Machine-learning estimates, not calculations

Q: What does ML-hybrid DFT (HSE06) give for Hf-site Sc next to Mn in an interstitial position in ferroelectric orthorhombic HfO₂?
A: The E_bind ((Sc_Hf–Mnᵢ)• from Sc_Hf′ + Mnᵢ••, isolated defects minus complex) is 0.72 eV.

Q: What does ML-estimated hybrid DFT (HSE06) give for Si-site B next to Si-site Zn in 4H-CSi?
A: The E_bind ((B_Si–Zn_Si)′ from B_Si′ + Zn_Si×, isolated defects minus complex) is 0.42 eV.

Task: estimate the ML-estimated hybrid DFT (HSE06) result for Al-site Li next to Li in an interstitial position in α-Al₂O₃.
Answer: E_bind (neutral defects, isolated defects minus complex) 7.98 eV